Predictions of a model fitted to DFT for possibly hypothetical materials (not simulated directly):

ML-r²SCAN predicts that CrFeLaGe (Imm2) has an elastic stiffness C66 of 49.3 GPa.